| compound | symmetry | system | functional | remark | result |
|---|---|---|---|---|---|
| Ag₂BGaTe₄ | I-4 | - | ML-hybrid DFT (HSE06) | - | predicted Eg 1.59 eV |
| strontium zinc oxide (Sr₄ZnO₅) | P-3m1 | 300 K | ML-DFT (r2SCAN) | - | monoisotopic lattice thermal conductivity 2.19 W/(m K) |
| GaSSi₂Te₆ | R3 | - | ML-hybrid DFT (HSE06) | - | predicted Eg 0.12 eV |
| Cu₃PdSbSe₅ | P2₁ | - | ML-r2SCAN+rVV10 | - | ωp 1.67 eV |
| Ac₃Al₄Dy₂LaO₁₅ | R-3m | - | ML-DFT (r2SCAN) | - | hole effective mass mp* 1.86 mₑ |
| Mo₈₁Co₁₂Ta₇ amorphous alloy | - | - | ML-DFT (r2SCAN) | a learned potential made the glass | volumetric mass density 10.40 g/cm³ |
| a-Si₀.₅₅La₀.₂₈Al₀.₁₇O₀.₉₄₄N₀.₅₅₄ | - | - | ML-r2SCAN with HSE06's shift | a learned potential made the glass; this method failed a lab check | predicted Eg (Tauc) 4.65 eV |
| KCl(100)/Sr₂Ta₂O₇(010) | - | - | ML-r2SCAN+rVV10 with HSE06 band edges | - | valence-band offset (KCl minus Sr₂Ta₂O₇) -0.27 eV |
| Ba2SrAg4Ge9H2 | P4mm | - | ML-DFT (r2SCAN) | - | ωp 3.78 eV |
| Zr-Cu-Zn compound Zr₈Cu₃Zn | Amm2 | - | ML-DFT (r2SCAN) | - | bulk resistivity at room temperature 126 μΩ cm |
| lanthanum lead germanide (La₈Pb₅Ge) | I-4 | (211) facet | ML-DFT (r2SCAN) | - | workfunction 3.10 eV |
| O₆Sc₂Te | P321 | - | ML-DFT (r2SCAN) | - | electron effective mass 0.95 mₑ |
| P-3m1 Ta2C(0001) on P-4m2 AlGaAs2(112) [zincblende (110)] | - | - | ML-r2SCAN+rVV10 with HSE06 band edges | this method failed a lab check | n-type barrier height 0.60 eV |
| amorphous 71Bi₂O₃·24Sc₂O₃·5La₂O₃ | - | - | ML-r2SCAN+rVV10 | a learned potential made the glass | formation energy per atom (E_form) -1.99 eV per atom |
| calcium iron vanadium oxide (Ca₂FeVO₆) | P-1 | - | ML-r2SCAN+U and HSE06 | - | total (electronic + ionic) dielectric constant 68 |
| amorphous 82SiO₂-11MgO-7TiO₂ (mol%) | - | - | an ML model of a learned potential | - | volumetric mass density 2.27 g/cm³ |
| Cs-Zn-Cu compound Cs₂Zn₇Cu₇ | P-3m1 | - | ML-DFT (r2SCAN) | - | bulk resistivity at room temperature 19.5 μΩ cm |
| lutetium niobium carbide (LuNbC₂) | Amm2 | - | ML-DFT (r2SCAN) | - | ωp 3.41 eV |
| normal spinel In₂MgS₄ | - | (Mg_In + In_Mg) defect complex, charge: 0 | ML-DFT (r2SCAN) | - | antisite pair formation energy (nearby sites) 0.57 eV |
| ordered GaSb₀.₂₅As₀.₇₅ | P-43m | O incorporated on the As sublattice (OAs), in the growth environment that most promotes this defect | ML-r2SCAN+rVV10 with HSE06 band edges | further charges may be stable | formation energy with the Fermi level at midgap 2.35 eV |
| CaMg2Ag2 | I4/mmm | - | ML-DFT (r2SCAN) | - | elastic shear modulus 14.1 GPa |
| In₀.₅Al₀.₅As₀.₈₁₂₅Sb₀.₁₈₇₅/Hg₀.₀₆₂₅Mg₀.₉₃₇₅Se heterojunction grown on InP(001) | - | - | ML-HSE06 with spin–orbit coupling | this method failed a lab check | valence-band offset (In₀.₅Al₀.₅As₀.₈₁₂₅Sb₀.₁₈₇₅ minus Hg₀.₀₆₂₅Mg₀.₉₃₇₅Se) 1.67 eV |
| YB₆(110) on a Mg₄Ta₂O₉(0001) substrate | - | - | ML-r2SCAN+rVV10 with HSE06 band edges | this method failed a lab check | n-type barrier height 1.36 eV |
| calcium aluminum oxide (CaAl₁₂O₁₉) | P6₃/mmc | 300 K | ML-DFT (r2SCAN) | - | monoisotopic lattice thermal conductivity 5.2 W/(m K) |
| AgCuVO4 | Pnma | - | ML-r2SCAN+U | without LO-TO splitting | highest-frequency Γ mode without LO–TO splitting 886 cm^-1 |
| Cl₈I₂Pb₂Rb₃Tl₃ | Amm2 | - | ML-hybrid DFT (HSE06) | - | predicted Eg 3.15 eV |
| AlInN₄SiZn | I-4 | - | ML-hybrid DFT (HSE06) | - | predicted Eg 3.31 eV |
| Ge₄O₉Sr | P321 | Ge-site vacancy (VGe) | ML-hybrid DFT (HSE06) | further charges may be stable | E(+/0) - E_VBM 2.26 eV |
| SrCaGaGe3 | R3m | - | ML-r2SCAN, quasi-harmonic to first order | - | mean linear thermal expansion coefficient at 300 K from r2SCAN 16.0 ×10⁻⁶ K⁻¹ |
| La-Ag-Zn compound La₃Ag₉Zn₂ | Immm | (101) facet | ML-DFT (r2SCAN) | - | E_surf 0.96 J m⁻² |
| BaSi2O5 | C2/c | K on Ba's site | ML-hybrid DFT (HSE06) | further charges may be stable | E(0/-) - E_VBM 0.82 eV |
| Li-V compound LiV₃ | R-3m | (10-11) facet | ML-DFT-PBEsol | - | workfunction 3.50 eV |